Surrogate-model predictions

According to estimated r2SCAN+rVV10, a β′-NbRu(110)/hexagonal WC(10-11) junction has a work of interfacial separation of 5.29 J m-2. At the estimated r2SCAN+rVV10 level, a fcc Cu(110)/cubic Ir(111) junction shows a work of interfacial separation of 3.9 J m-2.